Values estimated by a neural network for possibly hypothetical materials (not first-principles results).

At the ML-r2SCAN+D3 level, amorphous Si19Sb8S73 (remark: a learned potential made the glass) shows an E_form of -0.38 eV atom⁻¹. According to ML-r²SCAN, Rh₆HfMg₅ [Cmmm] has a formation enthalpy of -0.64 eV atom⁻¹. According to ML-r2SCAN+rVV10 with HSE06 band edges, a Nb₄O₅(201) (P4₂/nmc)/K₂PtS₂(011) (Immm) stack (remark: this method failed a lab check) has an Ec − EF at the interface of 0.52 eV. At the ML-r2SCAN+rVV10 with HSE06 band edges level, the Y(101̄0)/ML ZrSe₂ contact (remark: this method failed a lab check) shows an Ec − EF at the interface of 0.33 eV. According to ML-r2SCAN+rVV10, amorphous Hf oxynitride with 59% N (remark: a learned potential made the glass) has a tensile modulus of 168 GPa. According to ML-r2SCAN and r2SCAN+rVV10, Al₂ZnTeO₃ [P2₁/c] has a static dielectric constant of 9.5. At the ML-r2SCAN with hybrid band edges level, a-GaLaO₃/GaAs (remark: a learned potential made the glass; this method failed a lab check) shows a ΔEc (insulator relative to the semiconductor) of 1.40 eV. According to ML-r2SCAN on a learned potential's paths, migration of the oxygen vacancy in AlIn₅O₄ [P4/nmm] (path: the easiest) has a diffusion barrier of 1.18 eV. At the ML-r2SCAN+rVV10 level, a-(SiO₂)₀.₇₃₅(Ga₂O₃)₀.₂₀₅(ZnO)₀.₀₆ (remark: a learned potential made the glass) shows a density of 3.05 g cm⁻³. At the ML-r²SCAN level, a (110) slab of YNaSeO₄ [P4₁22] shows a surface formation energy of 0.56 J m⁻². At the ML-r2SCAN+rVV10 level, a (101̄) slab of C₁₆H₁₉FO [P2₁] shows a surface formation energy of 0.10 J m⁻². At the ML-r²SCAN level, ScHf2Ru2PtSb3 [P3m1] shows a formation enthalpy of -0.94 eV atom⁻¹. At the ML-r²SCAN level, SnNi₂Ca₆ [Immm] shows an estimated bandgap energy of 0.00 eV. According to ML-r²SCAN, a (001) slab of Mn₅CrW₂B₂ [P4/mbm] has a surface formation energy of 2.89 J m⁻². According to ML-DD-RSH-CAM, fluorine replacing oxygen in Al₄Y₂Sr₆O₁₅ [C2] (remark: further charges may be stable) has a (0/-) defect level above the top of the valence band of 6.77 eV. At the ML-r²SCAN level, GaSbO₄ (gallium antimonate) [Cmmm] (absolute temperature 300 K) shows an isotope-pure lattice thermal conductivity (LTC) of 34 W/m-K. At the ML-r2SCAN+rVV10 with HSE06 band edges level, monolayer SnS2 on PdTe2 (remark: this method failed a lab check) shows an Ec − EF at the interface of 0.26 eV. According to an ML model of a dielectric-dependent hybrid+SOC, the NaSbO₃/BiGa₀.₂₅Sc₀.₇₅O₃ heterojunction grown on PrScO₃(001) (remark: this method failed a lab check) has an Ev(first layer) - Ev(second layer) of -1.29 eV. At the ML-r²SCAN level, PtGaTe [P2₁3] shows a ρ(300 K) of 49 μΩ cm. At the ML model of a dielectric-dependent hybrid+SOC level, the K₀.₅Ag₀.₅NbO₃/SrHfO₃ heterojunction grown on SrTiO₃(001) (remark: this method failed a lab check) shows an Ev(first layer) - Ev(second layer) of 0.84 eV. At the ML-r2SCAN+rVV10 with HSE06 band edges level, the tellurium self-interstitial in C₂TeO₂ [P2₁/c] (in the growth regime where the defect forms most readily) (remark: further charges may be stable) shows an energy of defect formation with the Fermi level at the gap centre of 2.06 eV. At the ML-HSE level, Ag3Yb(PO4)2 [C2/m] shows an estimated bandgap energy of 3.03 eV. At the ML-r2SCAN with hybrid band edges level, a-Ca₀.₆Ti₀.₄O₁.₄/SiGe (remark: a learned potential made the glass; this method failed a lab check) shows a ΔEc (insulator relative to the semiconductor) of 1.70 eV. At the ML-HSE level, a (001) slab of Pa₂Mn₃O₈ [C2/m] (from the bulk band edges) shows an E_vac − E_VBM of 5.46 eV. At the ML-r2SCAN+U level, LiSc5O8 [P4332] shows an electron band mass of 1.23 m_e. At the ML-r2SCAN+U level, Pb₇AlNi₁₆O₃₂ [Cm] shows a formation enthalpy of -1.21 eV atom⁻¹. At the ML-r2SCAN+rVV10 with HSE06 band edges level, the Cr(110)/NaTaO₃(120) (orthorhombic perovskite type) interface shows an Ec − EF at the interface of 0.00 eV. According to ML-r²SCAN, a (221̄) slab of Nb₃O₅ [Cc] (from the bulk band edges) has an E_vac − E_VBM of 4.30 eV. According to ML-r2SCAN+rVV10, the Ni(111)/ReB₂(101̄0) (rhenium diboride type) interface (remark: this method failed a lab check) has an interface separation energy of 4.88 J m⁻². According to ML-r2SCAN with HSE06's shift, amorphous Sb15Ge22Te56Se7 (remark: a learned potential made the glass; this method failed a lab check) has an estimated Tauc gap of 0.59 eV. According to an ML model of a dielectric-dependent hybrid+SOC, the β-AlIn₀.₅Ga₀.₅O₃/β-Al₁.₂₅In₀.₅Ga₀.₂₅O₃ heterojunction grown on β-Al₀.₅Ga₁.₅O₃(2̄01) (remark: this method failed a lab check) has an Ev(first layer) - Ev(second layer) of 0.14 eV. At the ML-HSE level, BaSi₂Te₅ [Fd3̄m] shows an estimated bandgap energy of 1.57 eV.